Estimates for ideal, clean interfaces

With ML-predicted r²SCAN+rVV10, we obtain for Fm3̄m CoSi₂(110) covered by I4₁/amd Sn(101) a work of separation of 1.9 J/m².
Calculations on a CuPd(110) coating on B-terminated aluminium diboride-structured HfB₂(0001) with ML-predicted r²SCAN+rVV10 (remark: this method has passed no lab check, and failed one on pairs that react) yield a work of separation of 4.1 J/m².
Calculations on Pm3̄m ScRh₃(111) covered by Fd3̄m LaRh₂(111) with ML-predicted r²SCAN+rVV10 yield a work of separation of 3.6 J/m².
Calculations on Fd3̄m MgCu₂(111) covered by I4̄ Ni₃P(110) with ML-predicted r²SCAN+rVV10 yield a work of separation of 2.9 J/m².
With ML-predicted r²SCAN+rVV10, we obtain for Pm3̄m TbHg(100) covered by P6₃/mmc AlTi₄N₃(0001) a work of separation of 3.4 J/m².
Calculations on Fd-3m PrMg2(110) on P63/mmc Hf(0001) with ML-predicted r²SCAN+rVV10 yield a work of separation of 2.6 J/m².
Calculations on R3̄m TlBiTe₂(0001) covered by P4₂/mnm MgF₂(100) with ML-predicted r²SCAN+rVV10 yield a work of separation of 0.2 J/m².
With ML-predicted r²SCAN+rVV10, we obtain for F4̄3m InAs(110) covered by P2₁/c HfO₂(111̄) a work of separation of 0.7 J/m².
Calculations on P4/nmm LaCuOSe(100) covered by Pm3̄m RbGeI₃(110) with ML-predicted r²SCAN+rVV10 yield a work of separation of 0.3 J/m².
Calculations on Fm-3m NbN(100) on Pm-3m NbO(100) with ML-predicted r²SCAN+rVV10 yield a work of separation of 4.2 J/m².
With ML-predicted r²SCAN+rVV10, we obtain for a Pd(111) coating on Sr-terminated orthorhombic perovskite-structured SrHfO₃(010) (remark: this method failed a lab check: a work of adhesion's change between two substrates) a work of separation of 1.2 J/m².
With ML-predicted r²SCAN+rVV10, we obtain for R3̄m B₁₃C₂(0001) covered by P6̄m2 WC(112̄0) a work of separation of 5.4 J/m².
Calculations on Fm3̄m Co(110) covered by I4/mcm Mo₅Si₃(110) with ML-predicted r²SCAN+rVV10 yield a work of separation of 4.9 J/m².
With ML-predicted r²SCAN+rVV10, we obtain for Fm-3m NaCl(100) on I-4m2 KGa3(112) a work of separation of 0.3 J/m².
With ML-predicted r²SCAN+rVV10, we obtain for R3̄ MgPdF₆(011̄2) covered by I4/mcm Mo₅Si₃(101) (remark: this method failed a lab check: work of separation) a work of separation of 3.7 J/m².
With ML-predicted r²SCAN+rVV10, we obtain for P4₂/nmc ZrO₂(100) covered by Fm3̄m Au(110) (remark: this method failed a lab check: work of separation) a work of separation of 1 J/m².
With ML-predicted r²SCAN+rVV10, we obtain for P6/mmm ThNi2(10-11) on R-3m RbTbS2(10-11) (remark: this method failed a lab check: work of separation) a work of separation of 1.2 J/m².
With ML-predicted r²SCAN+rVV10, we obtain for Fm3̄m SrO(100) covered by I4̄2d SiO₂(101) a work of separation of 0.9 J/m².
Calculations on P4/mmm K₂PdCl₄(100) covered by P6₃/m LaBr₃(101̄0) with ML-predicted r²SCAN+rVV10 yield a work of separation of 0.2 J/m².
With ML-predicted r²SCAN+rVV10, we obtain for Fm-3m InTe(111) on Pnma TiB(101) a work of separation of 2.7 J/m².
Calculations on P4/nmm NdSF(001) on C2/m In2Si2O7(110) with ML-predicted r²SCAN+rVV10 yield a work of separation of 1 J/m².
Calculations on Immm K2PtS2(011) on Pmc21 AlInN2(010) [wurtzite (10-10)] with ML-predicted r²SCAN+rVV10 yield a work of separation of 0.7 J/m².
Calculations on Fmmm Rb₂P₃(001) covered by P6̄m2 WC(101̄0) with ML-predicted r²SCAN+rVV10 (remark: this method failed a lab check: work of separation) yield a work of separation of 0.7 J/m².
With ML-predicted r²SCAN+rVV10, we obtain for Fd3̄m Ti₂C(111) covered by P2₁/m Pt₆Si₅(001) a work of separation of 4.9 J/m².
Calculations on P6₃/mmc Ti(0001) covered by P6̄m2 WC(101̄1) with ML-predicted r²SCAN+rVV10 yield a work of separation of 5.5 J/m².
With ML-predicted r²SCAN+rVV10, we obtain for Fm3̄m SrO(100) covered by Pm3̄m ScRh₃(100) (remark: this method failed a lab check: work of separation) a work of separation of 1.2 J/m².
With ML-predicted r²SCAN+rVV10, we obtain for Pmmm KAuO₂(001) covered by R3̄m GaGeTe(0001) a work of separation of 0.2 J/m².
Calculations on Pm-3m HoHg(100) on Pna21 ZnSiN2(100) with ML-predicted r²SCAN+rVV10 (remark: this method failed a lab check: work of separation) yield a work of separation of 2.9 J/m².
Calculations on Pm3̄m ScF₃(110) covered by Pm3̄n Mo₃Ge(110) with ML-predicted r²SCAN+rVV10 (remark: this method failed a lab check: work of separation) yield a work of separation of 0.9 J/m².
Calculations on P6̄m2 MoP(0001) covered by R3̄m MoB₂(011̄2) with ML-predicted r²SCAN+rVV10 yield a work of separation of 4.7 J/m².
With ML-predicted r²SCAN+rVV10, we obtain for P4/mbm Hf3Si2(111) on Pna21 MgSiN2(120) (remark: this method failed a lab check: work of separation) a work of separation of 2.3 J/m².
With ML-predicted r²SCAN+rVV10, we obtain for C2/c MgGeO₃(110) covered by I4/mmm Dy₂O₂Te(103) a work of separation of 1.1 J/m².